Rough figures, taken from calculations and perturbed at random.

Note that the approximate HSE energy change on moving from the main interface site to an interstitial site in the interior of GaN for Cl as an interstitial at the interface of AlN on GaN(0001) (2.85×10¹⁴ per cm²) is about 0.2 eV.
Based on approximate r2SCAN (VASP, relaxed), the segregation energy relative to the bulk for the Se-on-Si defect in atomic layer 2 (site 2, next to 4 Si atoms) of the Si/amorphous Ti0.33Si0.67 junction, sample 1 is estimated at about -1.52 eV.
Turning to the H_{i}–H_{i} center in anatase TiO2, the approximate HSE pair binding energy (> 0 is attractive) for neutral defects amounts to 0.49 eV.
Question: For the Al_{Si}–Na_{i} center in Si, what is the pair binding energy (> 0 is attractive) for neutral defects in approximate HSE? Answer: about 1.9 eV.
Turning to a Σ13(510) GB in W with S_i at site 3 and S_W at the tight site (×2 cell), the approximate r2SCAN (VASP, on a learned potential's structure, cutoff ev: 450, mesh ang: 32, semicore: True) mean segregation energy ΔE_seg per point defect amounts to about -1.69 eV.
Within approximate HSE, the barrier height for electrons going from GaSb to InAs for the interface between InAs and the GaSb(001) substrate comes to about -0.77 eV.
Modelling Mn on Ga's site next to S on N's site in wurtzite GaN (P63mc) with approximate HSE, one finds that the E_CBM - E(+/2+) is about 2.69 eV.
When an interfacial Ga_Ge or Ga_Si defect in the Si0.5Ge0.5/Si(110) heterostructure (1.19×10¹⁴/cm²) (remark: the alloy is an ordered stand-in) is treated with approximate HSE, the partitioning energy (bulk Si0.5Ge0.5 minus bulk Si) is about -0.41 eV.
For Pm-3m RuAl(100) on F-43m GaN(100) (remark: this method failed a lab check: a barrier's change between two metals on one substrate), we find the approximate r2SCAN+rVV10 with HSE06 band edges n-SBH to be 1.08 eV.
Density functional theory with approximate HSE puts the pair binding energy (> 0 is attractive) for neutral defects for the C_{S}–Re_{W} center in 2H-WS2 (P63/mmc) (remark: the donor level of Re_W is probably too deep) at about 1.19 eV.
This section concerns Cl on O's site next to Mg on Zn's site in wurtzite ZnO (P63mc), whose pair binding energy (> 0 is attractive) for E_F at midgap in approximate HSE is -0.18 eV.
